Surrogate-model predictions

With estimated HSE06, we obtain for the 1NN complex of one H atom in an interstitial position with a single N interstitial in α-quartz SiO2 a pair binding energy (H_i(+1) + N_i(-1) → H_i–N_i(0)) of 3.59 eV.
Calculations on Ge on Be's site next to Zr on Be's site in wurtzite BeO with ML-HSE06 yield an equilibrium binding energy at the valence band's top of -2.58 eV.
With ML-predicted HSE06, we obtain for B on N's site next to Sr on B's site in h-BN a pair binding energy for a Fermi level at the conduction band's bottom of -0.63 eV.
Calculations on substitutional P on the Si sublattice paired with interstitial Cr in orthorhombic Si2N2O with surrogate HSE06 yield an energy lowering upon pairing, P_Si(-1) + Cr_i(0) → P_Si–Cr_i(-1) of 1.94 eV.
Calculations on a complex of Ga at a site normally held by Zr and a single P atom replacing Zr at nearest-neighbour separation in monoclinic ZrO2 (space group P21/c) with surrogate HSE06 yield an energy lowering upon pairing, Ga_Zr(+1) + P_Zr(+2) → Ga_Zr–P_Zr(+3) of 0.49 eV.
Calculations on the 1NN complex of one Cu atom in an interstitial position with the Li_i defect in silicon with estimated HSE06 yield a complex binding energy with E_F at the conduction band's bottom of 0.41 eV.
With ML-HSE06, we obtain for Si at a site normally held by Mo with Na occupying one Mo site as its nearest neighbour in 2H-MoS2 an energy gain upon Na_Mo(-2) + Si_Mo(-1) → Na_Mo–Si_Mo(-3) of 0.54 eV.
With surrogate HSE06, we obtain for the Al_Sn-Lu_Sn pair in tetragonal rutile SnO2 a neutral complex dissociation energy of 0.92 eV.